Estimated by a model fitted to DFT

o-HfO2 in Pca21, F at an interstitial site and one Lu atom in place of a host Hf atom side by side / surrogate HSE06 / binding energy (positive if they attract) (between neutral defects) 0.84 eV
4H-carborundum, substitutional P on the C site neighboring the vanadium interstitial / surrogate HSE06 hybrid DFT / binding energy (energy released on pairing) for P_C^{+} + vanadium_i^{0} → (P_C–vanadium_i)^{+} 0.28 eV